These calculated values have been blurred a little, so none is exact

crystal, symmetry, system, method, remark, result
hafnon (hafnium silicate), -, Vac_O–Si_Hf complex, approximate HSE06, -, transition level above valence band (-1/-2) 5.17 eV
beta-silicon nitride, P6_3/m, Vac_Si–Hf_Si complex, approximate HSE06, the host may rearrange around Hf_Si–v_Si(-2); Hf_Si–v_Si(-4) may not be converged; Hf_Si–v_Si can rearrange into a lower defect, transition level above valence band (-2/-4) 2.72 eV